Estimates for ideal, clean interfaces

ML-estimated r²SCAN+rVV10 gives krypton difluoride (112) on top of lead tetrafluoride (001) a separation work of 0.24 J/m².

ML-estimated r²SCAN+rVV10 gives palladium monotelluride (0001) on top of BaAgSb (0001) (remark: this method failed a lab check: work of separation) a separation work of 1.07 J/m².

ML-estimated r²SCAN+rVV10 predicts that body-centered cubic tungsten (110) on top of platinum(II) sulfide (100) (remark: this method failed a lab check: work of separation) has a separation work of 2.93 J/m².

ML-estimated r²SCAN+rVV10 gives Ru4Si3 (001) on top of potassium (100) a separation work of 1.24 J/m².